{"formula": "a-Ge11Te16S73 (at.%)", "xc": "ML-r2SCAN+rVV10", "remark": "a learned potential made the glass", "gravimetric density [g cm⁻³]": 3.01}
{"formula": "Cs3LiPb4", "sg": "Cmcm", "xc": "ML-r²SCAN", "enthalpy of formation [eV atom⁻¹]": -0.39}
{"formula": "Al(111) on W2C(111) (ζ-Fe2N structure)", "xc": "ML-r2SCAN+rVV10", "remark": "this method failed a lab check", "work of interfacial separation per unit area [J/m^2]": 3.13}
{"formula": "BaBi2Al2O7", "sg": "R32, no. 155", "xc": "ML-PBEsol+U", "total (electronic + ionic) dielectric constant": 10.9}
{"formula": "TiVS3", "sg": "R-3", "case": "(21-34) surface", "xc": "ML-r²SCAN", "E_surf [J/m^2]": 0.79}
{"formula": "P14H14CdN4O4", "sg": "Cm, no. 8", "xc": "ML-r2SCAN+rVV10", "effective mass of electrons [mₑ]": 2.56}
{"formula": "AuBa/a-Al2O3, interfacial oxygen 7 nm⁻²", "xc": "ML-r²SCAN", "remark": "a learned potential made the glass; this method failed a lab check", "EWF [eV]": 3.77}
{"formula": "YVO4 (yttrium vanadate)", "sg": "P2/c, no. 13", "xc": "ML-r²SCAN", "remark": "without LO-TO splitting", "highest-frequency Γ mode without LO–TO splitting [cm⁻¹]": 857}